ML-r²SCAN gives MgCoPdBi [F-43m] an optical dielectric constant (real part, 633 nm) of 4.9. ML-r²SCAN predicts that Hf4FeSiPdRh [P-1] has an optical dielectric constant (real part, 633 nm) of 0.3. ML-r²SCAN gives Pd2Ir3Ag [P4/mmm] an optical dielectric constant (real part, 633 nm) of -24.5. ML-r²SCAN gives Ca3In8Bi [Pmm2] an optical dielectric constant (real part, 633 nm) of -19.0. ML-r²SCAN gives YPt4In [F-43m] an optical dielectric constant (real part, 633 nm) of 7.4. ML-r²SCAN predicts that MgRuSi2 [Cmcm] has an optical dielectric constant (real part, 633 nm) of 13.9. ML-r²SCAN gives LaCu2Al3 [Cmcm] an optical dielectric constant (real part, 633 nm) of -1.0. ML-r²SCAN gives La7TbCuAg3 [R-3m] an optical dielectric constant (real part, 633 nm) of -9.8. ML-r²SCAN predicts that Nb8SnAsO12 [Pmmn] has an optical dielectric constant (real part, 633 nm) of 10.7. ML-r²SCAN gives V3Se4 [Fd-3m] an optical dielectric constant (real part, 633 nm) of 8.9. ML-r²SCAN gives VNi2Si5 [I4/mmm] an optical dielectric constant (real part, 633 nm) of 7.8. ML-r²SCAN predicts that Hf3Zr3Sc2S4N3 [P-4] has an optical dielectric constant (real part, 633 nm) of -3.3.